| crystal | theory | remark | W$_{sep}$ [J m-2] |
|---|---|---|---|
| Cmmm Nb$_5$B$_6$(010)/Pm$\bar{3}$m FeCo(110) stack | ML-r2SCAN+rVV10 | this method failed a lab check | 4.6 |
| Pnma YCuS$_2$(101)/P$\bar{3}$m1 CaZn$_2$P$_2$(0001) stack | ML-r2SCAN+rVV10 | this method failed a lab check | 0.7 |
| Fm$\bar{3}$m Ir(111)/Pm$\bar{3}$m TlCl(110) stack | ML-r2SCAN+rVV10 | this method failed a lab check | 1.0 |
| Fm-3m Na2S(110) on Fm-3m CaO(100) | ML-r2SCAN+rVV10 | this method failed a lab check | 0.4 |
| F-43m BeSe(110) on R-3m Bi3Se4(0001) | ML-r2SCAN+rVV10 | this method failed a lab check | 0.2 |
| Fm-3m PbTe(100) on Fm-3m Co(100) | ML-r2SCAN+rVV10 | this method failed a lab check | 1.8 |
| I4$_1$/a ZrGeO$_4$(001)/P$\bar{3}$m1 Pr$_2$O$_2$Se(0001) stack | ML-r2SCAN+rVV10 | this method failed a lab check | 1.4 |
| C2/c BeP$_2$(11$\bar{1}$)/P6$_3$cm GdInO$_3$(11$\bar{2}$0) stack | ML-r2SCAN+rVV10 | this method failed a lab check | 1.5 |